Surrogate-model predictions

Fm-3m SrF2(110) on R-3m CaCN2(11-20) by estimated r2SCAN+rVV10 => W_sep 0.82 J/m^2
MgAg(110) on top of InGaO3(0001) by estimated r2SCAN+rVV10 (remark: this method failed a lab check: work of separation) => W_sep 1.95 J/m^2